Q: What does ML-r2SCAN+rVV10 give for In$_{2}$Si$_{2}$O$_{7}$ (110) covered by TmOI (001) (remark: this method failed a lab check)?
A: The work of separation is 0.29 J/m².

Task: estimate the ML-DFT (r2SCAN) result for amorphous cobalt-hafnium-iron-zirconium (78 at.% Co, 10 at.% Hf, 8 at.% Fe and 4 at.% Zr) (remark: a learned potential made the glass).
Answer: formation energy -0.01 eV/atom

Task: estimate the ML-r2SCAN with HSE06's shift result for non-crystalline silver-germanium-antimony-tellurium (15 at.% Ag, 10 at.% Ge, 11 at.% Sb and 64 at.% Te) (remark: a learned potential made the glass; this method failed a lab check).
Answer: predicted Tauc gap 0.38 eV

Q: What does ML-r2SCAN+rVV10 give for non-crystalline tin-indium-germanium-antimony (35 at.% Sn, 19 at.% In, 19 at.% Ge and 27 at.% Sb) (remark: a learned potential made the glass)?
A: The density is 6.25 g/cm³.

Task: estimate the ML-hybrid DFT (HSE06) result for CoPdCu (I4mm).
Answer: predicted band gap 0.00 eV

Task: estimate the ML-hybrid DFT (HSE06) result for SrCa$_{2}$(PO$_{4}$)$_{2}$ (R$\bar{3}$m).
Answer: predicted band gap 7.42 eV

Task: estimate the ML-hybrid DFT (HSE06) result for PrNbO4 (Cmc21).
Answer: electronic permittivity 4.60

Task: estimate the ML-DFT (r2SCAN) result for ZrSn$_{2}$O$_{6}$ (Pmn2$_{1}$).
Answer: hole mass 2.34 m_e

Task: estimate the ML-r2SCAN+rVV10 result for the NbPtSe$_{5}$ bilayer (remark: this method failed a lab check).
Answer: work of separation 0.360 J/m²

Task: estimate the ML-DFT (r2SCAN) result for Cu$_{4}$AlGe$_{3}$ (Cm).
Answer: formation energy 0.05 eV per atom

Task: estimate the ML-r2SCAN+rVV10 with HSE06 band edges result for rhombohedral oxyfluoride-structured YOF (0001) covered by Tl (0001).
Answer: electron barrier 2.44 eV

Task: estimate the ML-r2SCAN with hybrid band edges result for GaN covered by Sn$_{0.6}$Nd$_{0.4}$O$_{1.8}$ (remark: a learned potential made the glass; this method failed a lab check; 4f levels left out).
Answer: electron barrier -0.33 eV

Task: estimate the ML-r2SCAN+rVV10 with HSE06 band edges result for La incorporated on the In sublattice in AgInGeTe$_{4}$ (I$\bar{4}$) (remark: further charges may be stable).
Answer: transition level above valence band (+1/0) 0.04 eV

Task: estimate the ML-HSEsol result for BeZnP4 (P41) (remark: without LO-TO splitting).
Answer: highest zone-center phonon frequency 603 cm⁻¹

Q: What does ML-DFT (r2SCAN) give for Mg$_{4}$In$_{3}$Sn (Pmma)?
A: The formation energy is -0.11 eV per atom.

Q: What does ML-r2SCAN+rVV10 give for non-crystalline Mg-doped Nb$_{2}$O$_{5}$ (8 cation % Mg) (remark: a learned potential made the glass)?
A: The formation energy is -2.85 eV/atom.

Task: estimate the ML-DFT (r2SCAN) result for ZnGa$_{2}$TeSe$_{3}$ (P1).
Answer: electronic permittivity by r2SCAN 7.38

Task: estimate the ML-r2SCAN+rVV10 with HSE06 band edges result for a FeCo (110) contact to LaVO$_{4}$ (010) (remark: this method failed a lab check).
Answer: electron barrier 0.88 eV

Task: estimate the ML-hybrid DFT (HSE06) result for Mn8SnPb3Br24 (C2/m).
Answer: predicted band gap 3.56 eV

Task: estimate the ML-HSE06 + spin-orbit coupling result for the interface of In$_{0.5}$Ga$_{0.5}$As with GaP$_{0.5}$Sb$_{0.5}$ grown on InP(001) (remark: this method failed a lab check).
Answer: hole barrier from the first layer into the second -0.27 eV

Task: estimate the ML-hybrid DFT (HSE06) result for RbBaScSi$_{3}$O$_{9}$ (P2$_{1}$/c).
Answer: electronic permittivity 2.77

Q: What does ML-hybrid DFT (HSE06) give for Cs8PdI6 (Pm-3m)?
A: The predicted band gap is 1.54 eV.

Task: estimate the ML-DFT (r2SCAN) result for Cs$_{8}$PtAuBr$_{2}$F$_{26}$ (Pm).
Answer: hole mass 31.7 m_e

Q: What does ML-r2SCAN+rVV10 give for MgTe (10$\bar{1}$0) covered by Ta (110), fit 2 (remark: this method failed a lab check)?
A: The work of separation is 1.54 J/m².